Surrogate-model predictions

Task: estimate the ML-estimated r2SCAN+rVV10 result for the Pm-3m MgAg (110)/P6<sub>3</sub>/mmc YSF (10-10) interface (remark: this method failed a lab check: work of separation).
Answer: work of separation W<sub>sep</sub> 0.54 J/m²

Q: What does ML-estimated r2SCAN+rVV10 give for the R-3 Pd<sub>20</sub>Te<sub>7</sub> (11-20)/P-6m2 ZrTe (11-20) interface?
A: The work of separation W<sub>sep</sub> is 2.12 J/m².

Task: estimate the ML-estimated r2SCAN+rVV10 result for the Pm-3m LaZn (100)/Pm-3m TiIr<sub>3</sub> (100) interface.
Answer: work of separation W<sub>sep</sub> 4.72 J/m²

Task: estimate the ML-estimated r2SCAN+rVV10 result for the Cmcm Pd<sub>3</sub>Te<sub>2</sub> (110)/Immm Nb<sub>3</sub>B<sub>4</sub> (001) interface.
Answer: work of separation W<sub>sep</sub> 3.78 J/m²

Q: What does ML-estimated r2SCAN+rVV10 give for Zn(0001) on VN(001) (rock salt structure) (remark: this method has passed no lab check, and failed one on pairs that react)?
A: The work of separation W<sub>sep</sub> is 1.07 J/m².

Q: What does ML-estimated r2SCAN+rVV10 give for the P-3m1 Sb<sub>2</sub>Te (0001)/I4/mmm Sr<sub>2</sub>ZnN<sub>2</sub> (001) interface (remark: this method failed a lab check: work of separation)?
A: The work of separation W<sub>sep</sub> is 0.55 J/m².

Task: estimate the ML-estimated r2SCAN+rVV10 result for the P4<sub>3</sub>2<sub>1</sub>2 Cu<sub>2</sub>S (100)/I-42d CuInS<sub>2</sub> (110) interface.
Answer: work of separation W<sub>sep</sub> 0.66 J/m²

Q: What does ML-estimated r2SCAN+rVV10 give for the Pm-3n V<sub>3</sub>Sb (111)/R-3m Bi<sub>2</sub>Se<sub>3</sub> (0001) interface (remark: this method failed a lab check: work of separation)?
A: The work of separation W<sub>sep</sub> is 2.4 J/m².

Q: What does ML-estimated r2SCAN+rVV10 give for Cmce CoGe2(110) on Fm-3m HfO2(111) (remark: this method failed a lab check: work of separation)?
A: The work of separation W<sub>sep</sub> is 1 J/m².

Q: What does ML-estimated r2SCAN+rVV10 give for I-42m Cu2CdGeTe4(110) on R-3m Ca2AsI(10-14)?
A: The work of separation W<sub>sep</sub> is 0.66 J/m².

Q: What does ML-estimated r2SCAN+rVV10 give for the Fd-3m HfMo<sub>2</sub> (110)/R-3c LaCuO<sub>3</sub> (11-20) interface?
A: The work of separation W<sub>sep</sub> is 6.22 J/m².

Task: estimate the ML-estimated r2SCAN+rVV10 result for the R-3m LiRhO<sub>2</sub> (10-14)/F-43m CdS (100) interface.
Answer: work of separation W<sub>sep</sub> 1.12 J/m²

Task: estimate the ML-estimated r2SCAN+rVV10 result for the P6<sub>3</sub>mc AlN (0001)A/P-3m1 CaMg<sub>2</sub>N<sub>2</sub> (0001) interface.
Answer: work of separation W<sub>sep</sub> 2.18 J/m²

Q: What does ML-estimated r2SCAN+rVV10 give for P6/mmm MgB2(10-10) on R-3m RbSmO2(0001) (remark: this method failed a lab check: work of separation)?
A: The work of separation W<sub>sep</sub> is 0.55 J/m².

Q: What does ML-estimated r2SCAN+rVV10 give for P63/mmc Zr(0001) on Fm-3m Ag(100)?
A: The work of separation W<sub>sep</sub> is 3.02 J/m².

Q: What does ML-estimated r2SCAN+rVV10 give for P63/m Ti3Se4(10-10) on C2/m HgCdO2(11-1) (remark: this method failed a lab check: work of separation)?
A: The work of separation W<sub>sep</sub> is 1.62 J/m².